Surrogate-model predictions

GeO2 [P42/mnm], vanadium migration by the interstitial mechanism, rutile, charge +3 by ML-r2SCAN → migration barrier 1.01 eV
ZrO2 [P42/nmc], Hf migration by the interstitial mechanism, tetragonal, charge +2 by surrogate HSE06 → migration barrier 2.07 eV
diamond cubic Si [Fd-3m, No. 227], Cr_i–Se_Si center by estimated HSE06 → pair binding energy for Se_Si^× + Cr_i^× -> (Se_Si-Cr_i)^× (energy released on pairing) 0.98 eV
α-Al2O3, Na_i–Hf_Al center by estimated HSE06 (remark: shallow levels aren't counted) → (0/+1) level relative to the valence band maximum 6.21 eV